Neural-network predictions for materials that may not exist (not simulated directly).

Calculations on Sm6Ho3Al2TlO18 [R-3] with ML-r2SCAN+rVV10, averaged at 300 K yield a ⟨mh*⟩ of 3.11 mₑ. Calculations on MgGaRhO4 [P4122] with ML-DFT (r2SCAN) yield a mh* of 3.6 mₑ. Calculations on Tm3Lu2Cu5O10 [P-1] with ML-DFT (r2SCAN) yield a mh* of 5.5 mₑ. With ML-r2SCAN+rVV10, we obtain for TcCl2 [P-1] a mh* of 5.9 mₑ. With ML-HSE06 with spin-orbit coupling where it matters, averaged at 300 K, over all directions, we obtain for Ca2NI [R-3m] an average effective mass of holes with the HSE06 hybrid functional of 4.1 mₑ. With ML-DFT (r2SCAN), we obtain for calcium thorium phosphate (CaTh(PO4)2) [Pmmn] a mh* of 3.18 mₑ. With ML-r2SCAN+U, we obtain for BaGaO(SbO4) [C2/c] a mh* of 3.23 mₑ. With ML-DFT (r2SCAN), we obtain for terlinguaite (Hg2OCl) a mh* of 1.40 mₑ. Calculations on LaMg3N3 [P-6m2] with ML-HSE06 with spin-orbit coupling where it matters, averaged at 300 K, over all directions yield an average effective mass of holes with the HSE06 hybrid functional of 1.16 mₑ. Calculations on TmCdAg3SnTe3Se3 [Pc] with ML-r2SCAN+rVV10 yield a mh* of 0.66 mₑ. Calculations on RaLu2F8 [C2/m] with ML-DFT (r2SCAN) yield a mh* of 7.8 mₑ. With ML-r2SCAN+rVV10, we obtain for CsCd2AsTe [P4/mmm] a mh* of 0.46 mₑ. With ML-r2SCAN+U, we obtain for manganese(III) arsenate (MnAsO4) [P1] a mh* of 4.4 mₑ. With ML-r2SCAN+rVV10, we obtain for Rb2LaNpSe4 [P2/m] a mh* of 1.23 mₑ. With ML-DFT (r2SCAN), we obtain for CaZnHgO4 [R-3m] a mh* of 2.61 mₑ. Calculations on MgNb6O16 [Cm] (carriers: holes) with ML-HSE06 with spin-orbit coupling where it matters, averaged at 300 K, over all directions yield an average effective mass of holes with the HSE06 hybrid functional of 4.0 mₑ. With ML-r2SCAN+rVV10, we obtain for ZrP2O6F2 [P-3m1] a mh* of 2.21 mₑ. With ML-r2SCAN+rVV10, we obtain for MnSn2Te3 [Cmcm] a mh* of 0.312 mₑ. Calculations on CuPdSbS3 [P2_12_12_1] with ML-DFT (r2SCAN) yield a mh* of 1.18 mₑ. With ML-r2SCAN+rVV10, we obtain for Ac10Al2Ni2Ag2Se21 [P-1] a mh* of 3.4 mₑ. With ML-r2SCAN+rVV10, we obtain for Rb3Y3PuO8 [R-3m] a mh* of 7.6 mₑ. With ML-HSE06 with spin-orbit coupling where it matters, averaged at 300 K, over all directions, we obtain for AgHgSiTe3 [Cm] an average effective mass of holes with the HSE06 hybrid functional of 0.44 mₑ. Calculations on NaSnLaCl6 [Fmm2] with ML-r2SCAN+rVV10 yield a mh* of 1.35 mₑ. Calculations on Sr2CuF6 [P42/mnm] with ML-r2SCAN+U yield a mh* of 22.6 mₑ.